Estimates, from a fitted model

Mg2SiSe4 is characterized by a room-temperature ML-estimated bandgap of 3.3 electron-volts.